These calculated values have been blurred a little, so none is exact.

Turning to substitutional P on Si site 1 (2 Ge and 2 Si neighbors) in layer 1 of the a-Ti0.33(Si,Ge)0.67/Si0.5Ge0.5 interface (sample 2), the approximate r2SCAN (VASP, relaxed) segregation energy from the bulk amounts to about -0.85 eV.
Going by approximate DFT-HSE06, the binding energy (positive if they attract) (Be_In(-1) + P_In(+1) → Be_In–P_In(0)) for Be on In's site next to P on In's site in zinc-blende InP (F-43m) should be -0.18 eV.
For Al0.75Ga0.25Sb/AlSb on InAs(001), the approximate HSE06+SOC hole barrier from the first layer into the second is about 0.2 eV.
Method: approximate HSE06+SOC; property: electron barrier from the first layer into the second; structure: the ZnSe/ZnS0.25Se0.5625Te0.1875 heterojunction on a (001) GaAs substrate; value: about -0.13 eV.
The approximate HSE06+SOC result for the electron barrier from the first layer into the second of the Al0.875Ga0.125As0.0625Sb0.9375/In0.9375Al0.0625As0.875Sb0.125 heterojunction on a (001) GaSb substrate is -1.4 eV.
Applied to C substituting for Si on the film side of the interface between Si and amorphous Ti0.50Si0.50 (sample 18, site 12, coordinated by 8 Ti and 1 Si), approximate r2SCAN (Ansatz, on VASP's structure, k points: 3) gives the shift of the electron barrier as -0.2 eV.
Here the valence offset (film less substrate) for Y2O3 (110) (Ia-3) on GeTe (11-20) (R3m) is given by approximate r2SCAN+rVV10 with HSE06 band edges as about -3.06 eV.
Modelling C incorporated on the O sublattice paired with Mg incorporated on the Al sublattice in α-Al2O3 with approximate DFT-HSE06, one finds that the binding energy (positive if they attract) (C_O(-1) + Mg_Al(-1) → C_O–Mg_Al(-2)) is -1.08 eV.
Checked the approximate DFT-r2SCAN segregation energy per defect for a Σ27(552) grain boundary in Mo with C at interstitial site 2 and substitutional S at the tight site and got about -2.29 eV.
For Si incorporated on the Hf sublattice paired with Zr incorporated on the Hf sublattice in monoclinic HfO2, we find the approximate PBE0 transition level above valence band (+1/0) to be 0.95 eV.
